Properties predicted by machine learning for materials that may not exist:

Crystal & Symmetry & Functional & Static dielectric constant κ \\
\hline
Li$_2$W$_2$O$_7$ & P$\bar{1}$ & ML-HSE & 9.1 \\
LaSeF & P6$_3$/mmc & ML-r²SCAN & 18.6 \\
LiCuZr$_2$F$_{11}$ & P$\bar{1}$ & ML-r2SCAN and HSE06 & 7.9 \\
Ga$_3$P$_2$O$_8$F$_3$ & R3m & ML-r²SCAN & 7.0 \\
HfZrO$_4$ & I4$_1$/a & ML-r²SCAN & 59.6 \\
Sc$_6$UO$_{12}$ & R$\bar{3}$ & ML-r²SCAN & 19.7 \\
SrIn$_2$Al$_2$O$_7$ & I4/mmm & ML-r²SCAN & 21.7 \\
tetragonal Ba2Ca4CuB3Pd2O15 & I-4 & ML-r²SCAN & 17.7 \\
C$_8$H$_{12}$CdN$_8$O$_4$ & P2$_1$/c & ML-r²SCAN & 4.57 \\
CaBe$_2$Te$_3$ & Cc & ML-r²SCAN & 10.0 \\
HfBe$_{21}$Zn$_7$GeSe$_{31}$ & C2/c & ML-r2SCAN+rVV10, with PBEsol+U's ε∞ & 11.4 \\
BaCa8CdO10 & R-3m & ML-r2SCANh & 17.2 \\
Ca3MgO4 & I-43m & ML-r2SCANh & 15.3 \\
Ca$_2$SnS$_3$ & P$\bar{3}$m1 & ML-r2SCAN and r2SCAN+rVV10 & 42.1 \\
Cs2PrCl5 & Pnma & ML-r2SCAN and r2SCAN+rVV10 & 6.6 \\
Mg$_3$MoN$_4$ & Pmn2$_1$ & ML-r2SCANh & 9.2 \\